These calculated values have been blurred a little, so none is exact

Formula; Space group; Case; Functional; Remark; Result
θ-Al2O3; C2/m; Ga at a site normally held by Al next to the N_O substitutional defect; approximate HSE06; -; binding energy associated with Ga_Al(0) + N_O(+1) → Ga_Al–N_O(+1) 0.62 eV
4H-SiC; P63mc; P_Si-F_i complex; approximate HSE06; -; binding energy when E_F lies at mid-gap 0.45 eV
monoclinic HfO2; -; 1NN complex of W on the Hf sublattice with the C-on-O substitution; approximate HSE06; C_O–W_Hf can rearrange into a lower defect; +2/0 level relative to the VBM 2.26 eV